CrAg3F6 in P2_1/c by ML-DFT-HSE06 → estimated energy gap 3.16 eV
Al2Rh3Ta in P4/mmm by ML-DFT-r2SCAN → plasma energy ħω_p 5.30 eV
Cs2TlGaO4 in I-4 by ML-DFT-r2SCAN → bulk modulus 55 GPa
Nb2SrO4 in Pbcm, nitrogen replacing oxygen by ML-r2SCAN with HSE06 band edges (remark: further charges may be stable) → (-/0) CTL above the VBM 0.06 eV
Sb3O2Se3 (100) surface in I4/mmm by ML-r2SCAN+rVV10 → surface energy 0.33 J m-2
LuCaBaHO3 in Pnma by ML-DFT-r2SCAN → hole effective mass 2.28 m0
Po5C4O2 (02-21) surface in R-3m by ML-DFT-r2SCAN → surface energy 0.22 J m-2
Ni3Co4Fe in R-3m by ML-DFT-r2SCAN → rigidity modulus 96 GPa